These notes report only estimates from a machine-learned model of what the named methods would give, not calculations or measurements. Some random noise has been added.

With exchange and correlation described by ML-predicted r2SCAN, the interfacial segregation energy for substitutional Mg at the interface of SiGe (100) with an overlayer of CaSi (remark: an idealized interface) is about -0.8 eV.
The value we adopt for the ML-predicted HSE06 pair binding energy for neutral pair from neutral constituents (positive means attraction) of F on Si's site next to Na on Si's site in diamond cubic Si (Fd-3m) is 4.1 eV.
Note that the ML-predicted r2SCAN segregation energy per dopant atom for an interface between a-Dy0.9Si0.1O1.55 and SiGe (100) containing the C-on-Si substitution (remark: an idealized interface; a learned potential made the glass) is -0.9 eV.
Applied to a layer of W (110) on a substrate of NbC (110) with O at 1/2 monolayer coverage sandwiched between them (remark: not checked against measurements), ML-predicted r2SCAN gives the relaxed separation work (lower of the values for leaving the impurity on the film or on the substrate) as 2.1 J/m^2.
Entry for palladium in an interstitial position adjacent to tin at the calcium position in fluorite CaF2: ML-predicted HSE06 pair binding energy (neutral pair from neutral constituents, > 0 is attractive) = 1.5 eV.
With ML-predicted HSE06, the interstitial-to-cluster binding energy for diamond cubic Si (Fd-3m) containing a single Au interstitial attached to the vacancy-centred Bi3V cluster (remark: all defects neutral) is about 2.44 eV.
Result for a film of Al3Sc (111) on Ti-terminated TiB2 (0001) with 5.8 Zr atoms per square nanometre at the interface (remark: this method has passed no lab check, and failed one on pairs that react), ML-predicted r2SCAN+rVV10 level, relaxed work of separation (impurity left on the energetically preferred surface): 3.6 J/m^2.
ML-predicted HSE06 | a single N2V defect in Si (silicon) with interstitial Zr attached | sequential binding energy (energy with which the preformed neutral cluster holds one further neutral interstitial) | 3.26 eV
If ML-predicted r2SCAN is used for Cr (110) on B-terminated ScB2 (11-21) with 7.2 atoms/nm² of O between them (remark: not checked against measurements), the resulting work of separation (relaxed, with the impurity staying on whichever surface gives the lower energy) is 2.6 J/m^2.
Q: What is the ML-predicted r2SCAN+rVV10 relaxed work of adhesion for a layer of In (101) on a substrate of N-terminated Ta2N (-12-11) with H at a coverage of 1/4 ML sandwiched between them (remark: this method has passed no lab check, and failed one on pairs that react)? A: 1.46 J/m^2.
For the Eb for neutral defects (energy released on pairing) for the nitrogen-fluorine pair (N_{O}–F_{i}) in OZn, the ML-predicted HSE06 value is 0.2 eV.
The ML-predicted HSE06 value of the E_bind (neutral pair from neutral constituents, energy released on pairing) for Ga on Si's site next to N on Si's site in diamond cubic Si (Fd-3m) is about 1.9 eV.
